Estimated by a model fitted to DFT

hexagonal Zr(0001) on top of tetragonal AlInP$_2$(001) [zincblende (100)] by ML-estimated r2SCAN+rVV10 (remark: this method failed a lab check: work of separation) -> work per unit area to separate the interface into two free surfaces 2.57 J/m2
trigonal La$_2$O$_2$Se(01-11) on top of trigonal CaZn$_2$As$_2$(10-11) by ML-estimated r2SCAN+rVV10 -> work per unit area to separate the interface into two free surfaces 1.1 J/m2
rhombohedral BiAlO$_3$(11-20) on top of cubic MnS(100) by ML-estimated r2SCAN+rVV10 -> work per unit area to separate the interface into two free surfaces 1.27 J/m2
hexagonal YCu$_5$(10-10) on top of C15 YNi$_2$(100) by ML-estimated r2SCAN+rVV10 -> work per unit area to separate the interface into two free surfaces 3 J/m2
CsCl-type ThTe(110) on top of hexagonal Tc(10-11) by ML-estimated r2SCAN+rVV10 -> work per unit area to separate the interface into two free surfaces 3.19 J/m2
Re(0001)/BeO(10−10) (wurtzite structure) stack by ML-estimated r2SCAN+rVV10 (remark: this method failed a lab check: a work of adhesion's change between two substrates) -> reversible work per unit area to separate the interface into two free surfaces 0.89 J/m2
pyrochlore La$_2$Zr$_2$O$_7$(110) on top of cubic BeSe(110) by ML-estimated r2SCAN+rVV10 -> work per unit area to separate the interface into two free surfaces 1.02 J/m2
cubic LaZn(100) on top of orthorhombic Y$_3$Ge$_5$(011) by ML-estimated r2SCAN+rVV10 -> work per unit area to separate the interface into two free surfaces 2.33 J/m2
hexagonal MnAs(10-10) on top of tetragonal ZrO$_2$(001) by ML-estimated r2SCAN+rVV10 (remark: this method failed a lab check: work of separation) -> work per unit area to separate the interface into two free surfaces 0.67 J/m2
orthorhombic CaTiO$_3$(010) on top of cubic Ge(100) by ML-estimated r2SCAN+rVV10 -> work per unit area to separate the interface into two free surfaces 0.9 J/m2
P63/mmc CrSb(0001) on P42/mnm GeO2(100) by ML-estimated r2SCAN+rVV10 (remark: this method failed a lab check: work of separation) -> work per unit area to separate the interface into two free surfaces 1.23 J/m2
P42/mnm CoGa3(111) on Cmcm VB(010) by ML-estimated r2SCAN+rVV10 -> work per unit area to separate the interface into two free surfaces 3.69 J/m2
bcc Nb(110) on top of kagome CoSn(10-10) by ML-estimated r2SCAN+rVV10 -> work per unit area to separate the interface into two free surfaces 3.59 J/m2
tetragonal AgAlSe$_2$(101) on top of tetragonal Cu$_2$HgSiTe$_4$(001) by ML-estimated r2SCAN+rVV10 -> work per unit area to separate the interface into two free surfaces 0.45 J/m2
TaN(11-20) (P-6m2) on top of antifluorite Na$_2$Te(111) by ML-estimated r2SCAN+rVV10 (remark: this method failed a lab check: work of separation) -> work per unit area to separate the interface into two free surfaces 1.01 J/m2
tetragonal ZrSiSe(001) on top of TaN(10-10) (P-6m2) by ML-estimated r2SCAN+rVV10 -> work per unit area to separate the interface into two free surfaces 0.41 J/m2